Machine-learning estimates, not calculations

## 2H-WSe2, silicon at a tungsten site beside silver on the tungsten site
ML-predicted HSE06 results
remark: shallow levels aren't counted
energy of the 0/-1 transition below the conduction band bottom: 1.17 eV

## β-Ga2O3, C_O-Ge_Ga pair
surrogate HSE06 results
complex binding energy for total charge +5: -1.06 eV

## Al2O3 (R-3c), 0 state of As in interstitial configuration, corundum
ML-r2SCAN results
activation energy for migration: 1.66 eV

## TiO2 (P42/mnm), Cl_O with a neighbouring V_O with charge +1, rutile
ML-estimated r2SCAN results
long-range migration barrier: 2.44 eV

## zinc-blende SiGe, beryllium substituting for germanium paired with a vacant germanium site, an ordered alloy
ML-estimated HSE06 results
remark: shallow levels aren't counted
0/-1 level below the conduction band minimum: 0.97 eV

## monoclinic HfO2 (P21/c), Na on Hf's site next to interstitial Cu
estimated HSE06 results
binding energy for all-neutral constituents: 7 eV

## sinoite (Si2N2O), Al_Si-Sn_Si complex
estimated HSE06 results
remark: shallow levels aren't counted
E(+1/0) − E_VBM: 0.07 eV

## sphalerite-type CdTe, C_Cd-Mn_Cd pair
ML-predicted HSE06 results
binding energy (positive if they attract) (C_Cd(0) + Mn_Cd(-1) → C_Cd–Mn_Cd(-1)): 0.25 eV

## monoclinic ZrO2, B substituting for Zr next to an extra, interstitial N atom
estimated HSE06 results
remark: shallow levels aren't counted
(0/-2) level measured from the valence band maximum: 3 eV

## tetragonal SrTiO3, complex of Cu on the Ti site and Sc in place of one Sr atom
ML-predicted HSE06 results
pair binding energy for a Fermi level at the conduction band's bottom: 0.17 eV

## wurtzite GaN, interstitial Ga as a nearest neighbour of Ge on the Ga sublattice
ML-HSE06 results
binding energy (positive if they attract) (Fermi level at the conduction band's bottom): 0.37 eV

## diamond-cubic Ge, O_i-O_i complex
ML-predicted HSE06 results
reaction energy gain for O_i(0) + O_i(0) → O_i–O_i(0): 0.6 eV

## wurtzite ZnO, extra, interstitial fluorine atom beside magnesium on the zinc site
estimated HSE06 results
binding energy (positive if they attract) (Mg_Zn(0) + F_i(-1) → Mg_Zn–F_i(-1)): 0.3 eV

## rutile SnO2 (P42/mnm), Ga_Sn-Na_i pair
surrogate HSE06 results
remark: shallow levels aren't counted
+1/0 ionization level above the VBM: 0.32 eV

## β-Si3N4, Lu on Si's site next to interstitial Fe
estimated HSE06 results
defect-pair binding energy for Lu_Si(0) + Fe_i(+2) → Lu_Si–Fe_i(+2): 1.67 eV

## CaF2, Ca-site Be with an adjacent Ca vacancy with charge -2, fluorite-type
ML-predicted r2SCAN results
migration barrier: 1.25 eV

## 3C-SiC, Se_Si-V_Si complex
ML-HSE06 results
binding energy associated with Se_Si(+2) + v_Si(-1) → Se_Si–v_Si(+1): 1.65 eV

## AlAs, diffusing Be interstitials, q = 0, zinc-blende
ML-estimated r2SCAN results
diffusion barrier: 0.71 eV

## cubic BN, C on N's site next to Si on B's site
ML-HSE06 results
complex binding energy for total charge +1: 0.27 eV

## diamond, N atom at an interstitial site beside B in place of one C atom
estimated HSE06 results
binding energy (attraction positive) for B_C(-1) + N_i(-1) → B_C–N_i(-2): -0.93 eV

## ZnTe (F-43m), interstitial Fe paired with substitutional Sn on the Zn site at nearest-neighbour distance
estimated HSE06 results
fixed-charge binding energy (q = +3): -0.6 eV

## zinc-blende ZnS, N on S's site next to N on S's site
surrogate HSE06 results
fixed-charge binding energy for N_S(0) + N_S(0) → N_S–N_S(0): 1 eV

## wurtzite AlN (P63mc), single H interstitial immediately neighbouring substitutional Re on the Al site
ML-predicted HSE06 results
remark: shallow levels aren't counted
+2/+1 level, VBM-referenced: 1.78 eV

## InGaZnO4 (P2/m), Ca replacing an In atom next to O in place of one Ga atom, an ordered alloy
surrogate HSE06 results
binding energy (positive if they attract) (Fermi level at mid-gap): 0.79 eV